ML estimates (not calculations)

Formula  Symmetry  Theory  Result
K3MgIn3Cl8  R-3m  ML-r²SCAN+rVV10  hole mass 2.43 m_e
Ba₅P₂OSe  Cmc2₁, #36  ML-r²SCAN+rVV10  hole mass 0.70 m_e
SrCaGa4O8  P1  ML-r²SCAN  hole mass 7.1 m_e
Rb₄CuAgAs₂  C2/m, #12  ML-r²SCAN+rVV10  hole mass 2.89 m_e
Rb₂GeO₃  R3, #146  ML-r²SCAN  hole mass 14.6 m_e
Tl₂TiO₃  P2₁/m, #11  ML-r²SCAN  hole mass 0.97 m_e
RbP(CO3)2  C2/c  ML-r²SCAN  hole mass 13.8 m_e
LiGd₄CuO₈  Cmmm, #65  ML-r²SCAN  hole mass 1.86 m_e
Fr₃Mn₂Tl₃Fe₂Ge₂Br₁₈  P1, #1  ML-r²SCAN  hole mass 4.0 m_e
BiHSO₆  P4₂nm, #102  ML-r²SCAN  hole mass 2.03 m_e
RbCuHfSeS₂  Cmcm, #63  ML-r²SCAN  hole mass 0.56 m_e
BaCaGeO₄  P2₁/m, #11  ML-r²SCAN  hole mass 3.8 m_e
RbSnBrF2  Cm  ML-r²SCAN+rVV10  hole mass 1.75 m_e
Sr₂Mn₂CrO₉  P1̄, #2  ML-r²SCAN+U  hole mass 5.7 m_e
Ba₅Sr₁₀Ca₃S₁₈  P31m, #157  ML-r²SCAN  hole mass 1.26 m_e
K₂Na₃Al₃H₁₄  P1̄, #2  ML-r²SCAN  hole mass 2.94 m_e
Bi₂CdO₄  C2/m, #12  ML-r²SCAN  hole mass 1.96 m_e
HgAlBr3  R-3  ML-r²SCAN+rVV10  hole mass 1.24 m_e
YHBrF  R3m, #160  ML-r²SCAN+rVV10  hole mass 1.39 m_e
KCs2POS3  P63/mmc  ML-r²SCAN  hole mass 2.90 m_e
In5Cl9  R-3c  ML-r²SCAN+rVV10  hole mass 4.2 m_e
Ga₂TeF₄  P2₁, #4  ML-r²SCAN+rVV10, averaged at 300 K  mean hole mass 0.99 mₑ
Cs₂Zn₃F₈  P1, #1  ML-r²SCAN  hole mass 6.2 m_e
NaSCN·2H2O  C2/c  ML-r²SCAN+rVV10  hole mass 4.9 m_e